Surrogate-model predictions

crystal	method	remark	result
LaMg(110)/Hf(0001) interface	surrogate r2SCAN+rVV10	-	interface separation energy 2.51 J m-2
Pd2Si(0001)/In(001) interface	surrogate r2SCAN+rVV10	-	interface separation energy 2.2 J m-2
Pm-3n V3Ge(110) on C2/m Pt3Si(110)	surrogate r2SCAN+rVV10	-	interface separation energy 5.29 J m-2
ZrSi2(001)/Sr3SnO(100) interface	surrogate r2SCAN+rVV10	-	interface separation energy 1.47 J m-2
Pm-3n Mo3Si(100) on P6/mmm YCo5(10-10)	surrogate r2SCAN+rVV10	-	interface separation energy 4.79 J m-2
Fd-3m PrPt2(100) on Cmc21 BaZnF4(010)	surrogate r2SCAN+rVV10	this method failed a lab check: work of separation	interface separation energy 0.88 J m-2
LaMg2(110)/Cu(111) interface	surrogate r2SCAN+rVV10	-	interface separation energy 2.44 J m-2
Cmcm ZrSi(010) on P21/c Ba2Bi2O5(100)	surrogate r2SCAN+rVV10	this method failed a lab check: work of separation	interface separation energy 1.06 J m-2
I41/amd Sn(101) on Cmcm TlI(010)	surrogate r2SCAN+rVV10	this method failed a lab check: work of separation	interface separation energy 0.4 J m-2
TiAl(101)/TlBr(100) interface	surrogate r2SCAN+rVV10	this method failed a lab check: work of separation	interface separation energy 0.68 J m-2
Fe(100)/CdGeAs2(110) interface	surrogate r2SCAN+rVV10	this method failed a lab check: work of separation	interface separation energy 2.63 J m-2
P-6m2 ZrTe(11-20) on Pbam Ru5Si3(100)	surrogate r2SCAN+rVV10	-	interface separation energy 2.95 J m-2
CoPt(101)/NbIr3(111) interface	surrogate r2SCAN+rVV10	-	interface separation energy 4.98 J m-2
Zr(10-10)/ZnSiAs2(110) interface	surrogate r2SCAN+rVV10	this method failed a lab check: work of separation	interface separation energy 2.94 J m-2
Os(0001)/NiGe(210) stack	surrogate r2SCAN+rVV10	this method has passed no lab check, and failed one on pairs that react	work of interfacial separation per unit area 3.37 J m-2
Cr2AlC(0001)/TiRu(111) interface	surrogate r2SCAN+rVV10	-	interface separation energy 4.73 J m-2
R-3m SnSb2Te4(0001) on P63mc CdSe(0001)A	surrogate r2SCAN+rVV10	-	interface separation energy 0.2 J m-2
AgIn5Se8(001)/ZnAl2O4(100) interface	surrogate r2SCAN+rVV10	-	interface separation energy 0.69 J m-2
TmAu(110)/TaO2(101) interface	surrogate r2SCAN+rVV10	-	interface separation energy 2.33 J m-2
Y(0001)/MoC(10−11) stack	surrogate r2SCAN+rVV10	this method has passed no lab check, and failed one on pairs that react	work of interfacial separation per unit area 3.37 J m-2
Pd2B(010)/BaAg5(10-10) interface	surrogate r2SCAN+rVV10	-	interface separation energy 2.1 J m-2
zinc-blende BN(111)A/SiO2(101) (I-42d) interface	surrogate r2SCAN+rVV10	-	interface separation energy 3.4 J m-2
YB12(111)/MnO2(101) interface	surrogate r2SCAN+rVV10	this method failed a lab check: work of separation	interface separation energy 3.5 J m-2
R32 Ni3Se2(01-12) on Im-3m Nb(111)	surrogate r2SCAN+rVV10	-	interface separation energy 3.77 J m-2